Estimated by a model fitted to DFT

formula & theory & remark & work of separation per unit area [J/m²] \\
\hline
Im-3m Cs(110) on Pnma GdAlO3(100) & surrogate r2SCAN+rVV10 & this method failed a lab check: work of separation & 0.6 \\
Im$\bar{3}$m Mo (111)/Fm$\bar{3}$m ThO$_{2}$ (111) junction & surrogate r2SCAN+rVV10 & this method failed a lab check: work of separation & 1.5 \\
Cmcm V$_{2}$B$_{3}$ (010)/Pm$\bar{3}$m TmTl (110) junction & surrogate r2SCAN+rVV10 & - & 3.1 \\
P63/mmc Ta2AlC(0001) on Imma BaPbO3(001) & surrogate r2SCAN+rVV10 & this method failed a lab check: work of separation & 5.3 \\
R$\bar{3}$m Bi$_{3}$Se$_{4}$ (0001)/Pm$\bar{3}$m PrB$_{6}$ (111) junction & surrogate r2SCAN+rVV10 & - & 0.5 \\
Pm$\bar{3}$m NdCd (100)/F$\bar{4}$3m BeS (100) junction & surrogate r2SCAN+rVV10 & this method failed a lab check: work of separation & 2 \\
Pm$\bar{3}$m SmRh (100)/I4/mcm Ta$_{5}$Si$_{3}$ (110) junction & surrogate r2SCAN+rVV10 & - & 5 \\
I4/mmm In (101)/P4/nmm Ta$_{2}$Se (001) junction & surrogate r2SCAN+rVV10 & - & 0.5 \\